ML estimates for materials that may not exist (not calculations).

Calculations on CaInTaO6 (Pm, no. 6) with ML-HSE06 yield an estimated band gap of 4.04 eV. Calculations on Ca2NiTeO6 (C2/m, no. 12) with ML-HSE06 yield an estimated band gap of 4.15 eV. Calculations on Sc3V7Cu3O15 (P-6, no. 174) with ML-HSE06 yield an estimated band gap of 1.01 eV. With ML-G0W0 with spin-orbit coupling, we obtain for TlAgIrF6 (Pc) an estimated band gap of 2.64 eV. Calculations on CsCO (I4/mmm, no. 139) with ML-HSE06 yield an estimated band gap of 3.45 eV. With an ML model of an optimally tuned hybrid with spin-orbit coupling, we obtain for Rb4U5O15 (P4/mmm, no. 123) an estimated band gap of 3.02 eV. Calculations on Ca13Sr4O17 (P4/mmm) with ML-HSE06 yield an estimated band gap of 4.97 eV. Calculations on Rb5ZrO6 (C2/m) with ML-HSE06 yield an estimated band gap of 0.96 eV. Calculations on AlLa15O8F32 (P1, no. 1) with ML-HSE06 yield an estimated band gap of 6.96 eV. Calculations on Ca6RuGa2 (P-62m) with ML-HSE06 yield an estimated band gap of 0.00 eV. Calculations on CuMn2Te2 (Ibam, no. 72) with ML-HSE06 yield an estimated band gap of 1.57 eV. With ML-HSE06, we obtain for Mn4FeS5 (P4/n, no. 85) an estimated band gap of 2.25 eV.